Output of a DFT surrogate (not calculations).

* trigonal Eu2PBr2 (space group #164): ML-r2SCAN+rVV10 predicted band gap 0.00 eV
* tetragonal CaZrN2 (space group #141), (100) face: ML-DFT (r2SCAN) ionization potential 3.33 eV
* 1L-SnS2/rhodium (111): ML-r2SCAN+rVV10 with HSE06 band edges (remark: this method failed a lab check) electron barrier 0.43 eV
* Y12GeBi2Te2As6O4 (space group P4mm): ML-DFT (r2SCAN) bulk modulus 74 GPa
* tetragonal LaPd5Ge (space group #123): ML-DFT-PBEsol shear modulus 44.6 GPa
* P63/mmc Nb2GaC(0001) on P63mc CdSe(11-20): ML-r2SCAN+rVV10 (remark: this method failed a lab check) work of separation 2.42 J/m²
* melt-quenched amorphous Al34.8Ge2.3Si2O60.9: ML-r2SCAN+rVV10 (remark: a learned potential made the glass) formation energy -3.10 eV/atom
* orthorhombic Zn3GaN3 (space group #65): ML-hybrid DFT (HSE06) predicted band gap 0.60 eV
* hexagonal Rb3Mo2Cl9 (space group #194): ML-r2SCAN+U+rVV10 hole mass 5.0 m_e
* Y2Pt4Al3 (space group Cmce): ML-DFT (r2SCAN) shear modulus 45.5 GPa
* rhombohedral NaBiSe2 (space group #166), (10-14) face: ML-DFT (r2SCAN) adsorption energy of F by r2SCAN 0.70 eV
* monolayer SnO on Mg(0001): ML-r2SCAN+rVV10 with HSE06 band edges (remark: this method failed a lab check) electron barrier 1.48 eV
* β-Al0.25In0.5Ga1.25O3/β-In0.25Ga1.75O3 on β-Al0.25In0.25Ga1.5O3(001): an ML model of a dielectric-dependent hybrid with spin–orbit coupling (remark: this method failed a lab check) electron barrier from the first layer into the second 0.00 eV
* monoclinic Ni3Sn4 (001)/cubic strontium hafnate (100) stack: ML-r2SCAN+rVV10 with HSE06 band edges (remark: this method failed a lab check) electron barrier 2.08 eV
* V2AlC on Si(110): ML-r2SCAN with HSE06 band edges (remark: this method failed a lab check) electron barrier 0.36 eV
* hexagonal hafnium (10-10)/bcc niobium (100), coincidence cell 4: ML-r2SCAN+rVV10 (remark: this method failed a lab check) work of separation 4.14 J/m²